Rb2Ca2SiTe [Pmc2_1, no. 26]
functional: ML-r2SCAN+rVV10
bulk modulus K: 20.6 GPa

Rh4Pd5Ge4 [I4/m, no. 87]
functional: ML-r2SCAN
bulk modulus K: 187 GPa